Machine-learning estimates, not calculations

With ML-estimated r²SCAN+rVV10, we obtain for Li (110) grown on Ra (100) a work of separation of 0.52 J/m².
Calculations on KHoS2 (10-14) grown on MgO (100) with ML-estimated r²SCAN+rVV10 yield a work of separation of 0.56 J/m².